Estimates for ideal, clean interfaces

Crystal & Method & Remark & Ideal work of separation [J/m^2] \\
\hline
HoS(100)/Ti5Te4(110) stack & ML-predicted r2SCAN+rVV10 & - & 0.82 \\
Zr(0001) on ZnF2(100) (rutile structure) & ML-predicted r2SCAN+rVV10 & this method has passed no lab check, and failed one on pairs that react & 2.9 \\